# Machine-learning estimates (not simulated directly)

1. Pt(100) [Fm-3m]/ZnSiAs₂(100) [I-42d]: ML-r²SCAN+rVV10 (remark: this method failed a lab check) ideal work of separation (W_sep) 3.4 J/m^2
2. MoTe₂(0001) [P6₃/mmc]/Sb₂S₃(100) [Pnma]: ML-r²SCAN+rVV10 (remark: this method failed a lab check) ideal work of separation (W_sep) 0.2 J/m^2
3. AlNbO₄(001) [C2/m]/HfH₂(101) [I4/mmm]: ML-r²SCAN+rVV10 (remark: this method failed a lab check) ideal work of separation (W_sep) 1.5 J/m^2
4. Au₂O₃(110) [Fdd2]/SrSn₂As₂(0001) [R-3m], coincidence cell 2: ML-r²SCAN+rVV10 (remark: this method failed a lab check) ideal work of separation (W_sep) 2.8 J/m^2
5. MgSc₂S₄(100) [Fd-3m]/InN(11-20) [P6₃mc]: ML-r²SCAN+rVV10 (remark: this method failed a lab check) ideal work of separation (W_sep) 1.4 J/m^2
6. La₄Ti₃O₁₂(10-14) [R-3]/Sb₂TeSe₂(0001) [R3m]: ML-r²SCAN+rVV10 (remark: this method failed a lab check) ideal work of separation (W_sep) 0.4 J/m^2
7. P-6m2 MoC(10-11) on P63/mmc Pm(0001): ML-r²SCAN+rVV10 (remark: this method failed a lab check) ideal work of separation (W_sep) 3.4 J/m^2
8. ZrRu(111) [Pm-3m]/TiGa(110) [P4/mmm]: ML-r²SCAN+rVV10 (remark: this method failed a lab check) ideal work of separation (W_sep) 4.0 J/m^2
9. Sn(101) [I4₁/amd]/CuTe(001) [Pmmn]: ML-r²SCAN+rVV10 (remark: this method failed a lab check) ideal work of separation (W_sep) 0.4 J/m^2
10. Na(100) [Im-3m]/Ir₃Si₄(100) [Pnma]: ML-r²SCAN+rVV10 (remark: this method failed a lab check) ideal work of separation (W_sep) 1.5 J/m^2
11. Fm-3m KCl(100) on Cc Cu2SiSe3(010): ML-r²SCAN+rVV10 (remark: this method failed a lab check) ideal work of separation (W_sep) 0.2 J/m^2
12. CuGaS₂(103) [I-42d]/TaON(100) [P2₁/c]: ML-r²SCAN+rVV10 (remark: this method failed a lab check) ideal work of separation (W_sep) 1.0 J/m^2
13. TiC(100) [Fm-3m]/Zn₂V₂O₇(111) [C2/m]: ML-r²SCAN+rVV10 (remark: this method failed a lab check) ideal work of separation (W_sep) 1.2 J/m^2
14. P-3m1 Li2CeN2(10-11) on P63/mmc LiO(11-20): ML-r²SCAN+rVV10 (remark: this method failed a lab check) ideal work of separation (W_sep) 1.7 J/m^2
15. LaAsTe(100) [Pnma]/KBrO₃(11-20) [R3m]: ML-r²SCAN+rVV10 (remark: this method failed a lab check) ideal work of separation (W_sep) 0.8 J/m^2
16. TiN(100) [Fm-3m]/BaSnO₃(110) [Pm-3m]: ML-r²SCAN+rVV10 (remark: this method failed a lab check) ideal work of separation (W_sep) 1.8 J/m^2